Estimated by a model fitted to DFT

## P21/c Ba2Bi2O5(100) on P63mc ZnS(10-10) [4H polytype]
ML-predicted r²SCAN+rVV10 results
work of separation: 0.58 J/m²

## Ti6O(0001) grown on CoPt(101)
ML-predicted r²SCAN+rVV10 results
work of separation: 5.3 J/m²

## Gd3BiO3(20-1) grown on rhombohedral indium monoselenide (0001)
ML-predicted r²SCAN+rVV10 results
work of separation: 0.78 J/m²

## Fm-3m ZrN(100) on P-3m1 CaCd2As2(0001)
ML-predicted r²SCAN+rVV10 results
remark: this method failed a lab check: work of separation
work of separation: 1.02 J/m²

## sodium(110) on ilmenite-structured magnesium titanate (0001)
ML-predicted r²SCAN+rVV10 results
remark: this method failed a lab check: a work of adhesion's change between two substrates
work of separation: 1.02 J/m²

## scandium monosulfide (100) grown on rubidium auride oxide (110)
ML-predicted r²SCAN+rVV10 results
remark: this method failed a lab check: work of separation
work of separation: 0.81 J/m²

## ScPd3(111) grown on HoRh(111)
ML-predicted r²SCAN+rVV10 results
work of separation: 3.2 J/m²

## PdCoO2(0001) grown on TiRe(111)
ML-predicted r²SCAN+rVV10 results
work of separation: 5.4 J/m²